Compound, Space group, Case, Theory, Remark, Result
CdₓMg₁₋ₓSe (x = 0.75)/CdS₁₋ₓSeₓ (x = 0.4375) (substrate: ZnTe(001)), -, -, ML-HSE06 with spin–orbit coupling, this method failed a lab check, electron barrier from the first layer into the second -0.2 eV
NiAl(110) on Al-ended Ti3AlC2(0001) (312 MAX structure), -, -, ML-r²SCAN+rVV10, this method failed a lab check, work of separation 2.9 J/m²
Ba₃Rh₇Si₂, P4̄m2, -, ML-r2SCAN, -, formation energy -0.5 eV/atom
ZnScF5, C2/c, at 300 K, ML-r²SCAN+U, -, isotopically pure lattice thermal conductivity 2.7 W/(m K)
Rb2Th(SH)2S2, P-1, -, ML-r²SCAN+rVV10, -, mean electron effective mass 1.1 m_e
monolayer WSi2N4 on NbS2, -, -, ML-r²SCAN+rVV10, -, unrelaxed work of separation 0.3 J/m²
Cs₃TaO₂Cl₄, C2/c, -, ML-HSE06, -, electronic permittivity 2.7
Hf(0001) on TiC(001) (rock salt structure), -, -, ML-r²SCAN+rVV10, this method failed a lab check, work of separation 3.7 J/m²